Surrogate-model predictions for possibly hypothetical materials (not calculations)

Cs₄MgCd₄Te₈Pb (Pbcm)
functional: ML-r2SCAN+rVV10 shifted to the HSE06 gap
refractive-index anisotropy at 589 nm: 0.151